Estimates, from a fitted model

Table. ML-estimated α_L [ppm/°C].
V2S5 15
C1 Pr1 Ti2 7.6
In1 S1 Yb2 18
Bi2 O6 S1 11
K1 Mo2 O8 Rb3 (#164) 33
P212121 Mn0.01Cd0.99I2O6 25
Nb2SeB0.91C0.09 (#194) 9
Fm-3m La0.31Nd0.69 11